Rough figures, taken from calculations and perturbed at random

α-Al2O3, nearest-neighbour configuration of a single La atom replacing Al and interstitial O | approximate HSE06 | transition level above valence band (0/-2): 4.42 eV
cubic Y2O3, complex of a vacant O site and a H_i interstitial | approximate HSE06 (remark: the atom fills the vacancy) | transition level above valence band (+3/+1): 1.84 eV
wurtzite zinc oxide, vanadium hopping between interstitial positions, 3+ charge state, unpaired electrons: 2 | approximate HSE06 (remark: In r2SCAN a form with the displaced host atom further from the guest, or the host further rearranged, lies up to 0.3 eV below the lowest compact form) | migration barrier for 3D percolation: 1.41 eV
bixbyite In2O3, Al in place of one In atom paired with N at an O site | approximate HSE06 | transition level above valence band (0/-1): 1.58 eV
ZnSe in F-43m, +1 state of interstitial Cl atoms, zinc-blende | approximate r2SCAN | kinetic barrier to long-range diffusion (in all three dimensions): 1.03 eV
fcc Pt, vacancy-mediated Re_Pt (V_Pt partner) | approximate r2SCAN | migration energy (in all three dimensions): 2.76 eV
zircon, ZrSiO4, mobile interstitial B [-1] | approximate HSE06 | energy barrier for diffusion (excluding formation) (in all three dimensions): 1.01 eV
diamond cubic Si, Te on Si's site next to a vacancy of Si | approximate HSE06 (remark: at or just beyond a band edge in HSE06) | depth of the +2/+1 level below the CBM: 0.88 eV
wurtzite AlN in P63mc, Al monovacancy adjacent to Zn occupying one Al site | approximate HSE06 (remark: Zn_Al–v_Al can rearrange into a lower defect) | -1/-2 level relative to the VBM: 1.84 eV
rock-salt MgO, Ti substituting for Mg | approximate HSE06 | +1/0 thermodynamic level below the CBM: 1.89 eV
rutile TiO2 in P42/mnm, complex of magnesium at a titanium site and niobium substituting for titanium | approximate HSE06 (remark: sensitive to the host's soft mode; the host may rearrange around Mg_Ti–Nb_Ti(+1)) | +1/-1 charge-state transition energy above the VBM: 0.16 eV
monoclinic HfO2 in P21/c, H at an interstitial site paired with a single Ca atom replacing Hf at nearest-neighbour distance | approximate HSE06 (remark: the host may rearrange around Ca_Hf–H_i(+2); the host may rearrange around Ca_Hf(0)) | binding energy of the pair in charge state +2: 0.38 eV